In₄Ga₂S₉ (P3̄c1); ML-r2SCAN; bulk over shear modulus: 2.80
CaRuAl₄ (Pmmn); ML-r2SCAN; bulk over shear modulus: 1.61